Surrogate-model predictions

HfZrO4 (space group Pc), one Ti atom in place of a host Zr atom paired with Ge on the Hf sublattice at nearest-neighbour distance, an ordered alloy
functional: estimated HSE06
energy lowering upon pairing, Ge_Hf(+1) + Ti_Zr(0) → Ge_Hf–Ti_Zr(+1): 0.24 eV

C, mobile interstitial Zn in the 0 charge state, diamond-cubic
functional: ML-predicted HSE06
activation energy for migration: 1.24 eV

α-quartz SiO2, 1NN complex of a single Ca atom replacing Si with substitutional Ga on the Si site
functional: ML-predicted HSE06
remark: shallow levels aren't counted
transition level for -1/-2 relative to the VBM: 3.57 eV

wurtzite ZnO, La on Zn's site next to interstitial C
functional: estimated HSE06
charge-neutral pair binding energy: 0.24 eV

sapphire (Al2O3), Be on Al's site next to Ca on Al's site
functional: ML-predicted HSE06
remark: shallow levels aren't counted
distance of the -1/-2 level below the conduction band: 5.99 eV

B3 AlAs, complex of a V_Al vacancy and a Li_i interstitial
functional: surrogate HSE06
binding energy of the -2 complex: 1.96 eV

wurtzite GaN (space group P63mc), interstitial Cu beside Mn on the Ga site
functional: ML-predicted HSE06
remark: shallow levels aren't counted
transition level for +3/+2 relative to the VBM: 0.06 eV

Si-I, Co_i defect directly beside a single Li interstitial
functional: ML-estimated HSE06
fixed-charge binding energy (q = 0): 0.27 eV

bulk 2H-MoS2, Cu interstitial adjacent to the Ge-on-Mo substitution
functional: estimated HSE06
remark: shallow levels aren't counted
0/-1 thermodynamic level (from VBM): 0.26 eV

3C-SiC, Ta(i)^+5
functional: ML-estimated HSE06
rate-limiting migration barrier: 3.35 eV

wurtzite BeO, S on O's site next to a vacancy of Be
functional: surrogate HSE06
binding energy (positive if they attract) (S_O(+1) + v_Be(0) → S_O–v_Be(+1)): 4.99 eV

bixbyite In2O3, Be replacing an In atom beside Al replacing an In atom
functional: surrogate HSE06
defect-pair binding energy for Al_In(0) + Be_In(-1) → Al_In–Be_In(-1): -0.04 eV

bixbyite Sc2O3, +2 state of interstitially diffusing Co
functional: estimated r2SCAN
migration barrier: 1.69 eV

hexagonal La2O3 (space group P-3m1), Ga_La-V_O complex
functional: surrogate HSE06
remark: shallow levels aren't counted
ε(0/-1) referenced to the valence band edge: 4.4 eV

zircon, ZrSiO4, interstitially diffusing Sn in charge state 0
functional: ML-estimated HSE06
migration barrier: 0.42 eV

Ge (space group Fd-3m), K migration by the vacancy mechanism, diamond-cubic, on Ge's site, paired with a vacancy of Ge, charge +1
functional: ML-estimated r2SCAN
migration barrier: 1.88 eV

rutile SnO2, Mg_Sn-N_i complex
functional: surrogate HSE06
remark: shallow levels aren't counted
+1/0 ionization level above the VBM: 1.48 eV

zinc-blende GaP (space group F-43m), complex of Ca at a site normally held by Ga and one C atom in place of a host P atom at nearest-neighbour separation
functional: ML-HSE06
association energy for C_P(-1) + Ca_Ga(-1) + h⁺ → C_P–Ca_Ga(-1): 0.22 eV

m-HfO2, Sn on the Hf site next to a Hf_i interstitial
functional: surrogate HSE06
binding energy (positive if they attract) (Fermi level at mid-gap): 0.32 eV

tetragonal SrTiO3 (space group I4/mcm), complex of titanium at an oxygen site and a chlorine atom at an interstitial site
functional: ML-estimated HSE06
neutral binding energy: 1.01 eV

hafnon, HfSiO4, As_i [+1]
functional: ML-estimated HSE06
energy barrier for diffusion (excluding formation): 0.64 eV

ZnTe, P interstitial [+1], zinc-blende
functional: ML-estimated r2SCAN
migration barrier: 0.49 eV

cubic Y2O3 (space group Ia-3), complex of an O vacancy and a C interstitial
functional: ML-predicted HSE06
remark: shallow levels aren't counted
+2/0 transition level relative to the CBM (downward): 2.73 eV

cubic BAs (space group F-43m), nearest-neighbour configuration of one Mg atom in place of a host B atom and a single Mg atom replacing B
functional: surrogate HSE06
remark: shallow levels aren't counted
energy of the -1/-2 transition above the valence band top: 0.47 eV